Machine-learning estimates, not calculations

Crystal  Space group  Case  Method  Remark  Result
monoclinic zirconium dioxide  -  complex formed by a barium atom occupying a zirconium lattice site and interstitial vanadium  ML-estimated HSE06 hybrid DFT  shallow levels aren't counted  (2−/3−) triple acceptor level above the valence band 5.14 eV
aluminum nitride (AlN)  -  boron-tellurium pair (BAl–TeN)  ML-predicted HSE06 hybrid DFT  shallow levels aren't counted  (3+/2+) triple donor level above the valence band 0.58 eV
alpha-Al2O3  R-3c  interstitial C next to interstitial Cu  surrogate HSE06 hybrid DFT  -  association energy for neutral defects (positive means attraction) 4.11 eV
4H-silicon carbide  -  gold-sulfur pair (AuC–SSi)  ML-HSE06 hybrid DFT  shallow levels aren't counted  acceptor ionization energy (0/−) 2.1 eV
zinc(II) selenide (ZnSe)  -  strontium-titanium pair (SrZn–TiZn)  ML-estimated HSE06 hybrid DFT  -  association energy for Fermi level in the middle of the gap (positive means attraction) 0.12 eV
2H-WS2  P63/mmc  Mg on W's site next to a vacancy of S  surrogate HSE06 hybrid DFT  -  association energy for (Mg_W–Va_S)^2- formed from Mg_W^2- + Va_S^0 (positive means attraction) 0.64 eV
hafnia (HfO2)  P21/c, monoclinic  diffusion of interstitial palladium, monoclinic, +2 charge state  ML-predicted r2SCAN meta-GGA  -  migration barrier 3.66 eV
β-Si3N4  P63/m  Mg on Si's site next to Sr on Si's site  ML-estimated HSE06 hybrid DFT  -  association energy for (Mg_Si–Sr_Si)^4- formed from Mg_Si^2- + Sr_Si^2- (positive means attraction) -1.81 eV